Estimates for ideal, clean interfaces

At the estimated r²SCAN+rVV10 level, P-6m2 ZrTe(11-20) on Pm-3n Cr3Si(100) shows an interfacial work of separation of 2.6 J m⁻².

At the estimated r²SCAN+rVV10 level, TiSe2(0001) on an Er2O2Se(0001) substrate (remark: this method failed a lab check: work of separation) shows an interfacial work of separation of 0.4 J m⁻².

According to estimated r²SCAN+rVV10, Ir2Si(001) on a hexagonal La(0001) substrate has an interfacial work of separation of 3.9 J m⁻².

According to estimated r²SCAN+rVV10, Pm-3m TbZn(110) on Fm-3m Ir(111) has an interfacial work of separation of 4.3 J m⁻².

According to estimated r²SCAN+rVV10, P-3m1 Co2AlSi2(11-20) on Cmcm YGe(111) has an interfacial work of separation of 2.5 J m⁻².

At the estimated r²SCAN+rVV10 level, CuPd(110) on AlN(11−20) (wurtzite structure) (remark: this method failed its lab check) shows an interfacial work of separation of 2.2 J m⁻².

According to estimated r²SCAN+rVV10, P4/mmm PdHg(110) on Fd-3m SrPd2(110) has an interfacial work of separation of 2.2 J m⁻².

At the estimated r²SCAN+rVV10 level, FeCo(110) on a Ti(10-11) substrate shows an interfacial work of separation of 5.1 J m⁻².

According to estimated r²SCAN+rVV10, SrPd2(111) on an AlN(11-20) substrate (remark: this method failed a lab check: work of separation) has an interfacial work of separation of 1.6 J m⁻².

At the estimated r²SCAN+rVV10 level, YB6(111) on a RbHoO2(0001) substrate (remark: this method failed a lab check: work of separation) shows an interfacial work of separation of 0.4 J m⁻².

At the estimated r²SCAN+rVV10 level, PbTi3O7(100) on a PbSe(110) substrate shows an interfacial work of separation of 0.6 J m⁻².

According to estimated r²SCAN+rVV10, Fm-3m Ag(110) on P63/mmc MnTe(10-10) (remark: this method failed a lab check: work of separation) has an interfacial work of separation of 0.9 J m⁻².

According to estimated r²SCAN+rVV10, Ge2As2Te5(0001) on a rhombohedral Al2O3(0001) substrate has an interfacial work of separation of 0.5 J m⁻².

At the estimated r²SCAN+rVV10 level, BeS(110) on a Si(110) substrate shows an interfacial work of separation of 0.9 J m⁻².

At the estimated r²SCAN+rVV10 level, TiSi2(021) [Cmcm] on a TaN(10-11) [P-62m] substrate shows an interfacial work of separation of 2.8 J m⁻².

According to estimated r²SCAN+rVV10, ZrRu(100) on a CoSn2(101) substrate has an interfacial work of separation of 3.6 J m⁻².

At the estimated r²SCAN+rVV10 level, CuAu(110) on a LaSb(100) substrate shows an interfacial work of separation of 1.7 J m⁻².

According to estimated r²SCAN+rVV10, I4/mmm Bi2O2Se(101) on I-42d ZnGeP2(110) has an interfacial work of separation of 0.5 J m⁻².

According to estimated r²SCAN+rVV10, Ge2ON2(110) on an orthorhombic BiVO4(010) substrate has an interfacial work of separation of 1.7 J m⁻².

At the estimated r²SCAN+rVV10 level, KCl(001) (rock salt type) covered by CoAl(110) (remark: this method failed a lab check: a work of adhesion's change between two substrates) shows an interfacial work of separation of 0.4 J m⁻².

At the estimated r²SCAN+rVV10 level, Pnma PtGe(011) on I4/mcm AgAuF4(100) (remark: this method failed a lab check: work of separation) shows an interfacial work of separation of 1.7 J m⁻².

At the estimated r²SCAN+rVV10 level, LiPb(10-11) on a V2C(110) substrate shows an interfacial work of separation of 2.7 J m⁻².

According to estimated r²SCAN+rVV10, Nb(100) on a Ta2Ni(101) substrate has an interfacial work of separation of 4.5 J m⁻².

According to estimated r²SCAN+rVV10, LaMg3(110) on a MgI2(0001) substrate (remark: this method failed a lab check: work of separation) has an interfacial work of separation of 0.2 J m⁻².

At the estimated r²SCAN+rVV10 level, NbAs(001) on a SrPd5(10-10) substrate shows an interfacial work of separation of 4.6 J m⁻².

At the estimated r²SCAN+rVV10 level, SiTe2(01-11) on a CuAl(10-1) substrate shows an interfacial work of separation of 1.3 J m⁻².

At the estimated r²SCAN+rVV10 level, Ir(110) on a MnIr(112) substrate shows an interfacial work of separation of 6.3 J m⁻².

According to estimated r²SCAN+rVV10, Ir(110) on a ZrRu(111) substrate has an interfacial work of separation of 5.6 J m⁻².

At the estimated r²SCAN+rVV10 level, NbIr3(110) on a ScGe(111) substrate shows an interfacial work of separation of 4.1 J m⁻².

According to estimated r²SCAN+rVV10, Mg2GeO4(110) on a SnO2(100) substrate has an interfacial work of separation of 1.8 J m⁻².

According to estimated r²SCAN+rVV10, Cu2SiSe3(010) on a Mg3Nb6O11(11-20) substrate has an interfacial work of separation of 1.2 J m⁻².

At the estimated r²SCAN+rVV10 level, TiC(100) on a ZrW2(100) substrate shows an interfacial work of separation of 3.5 J m⁻².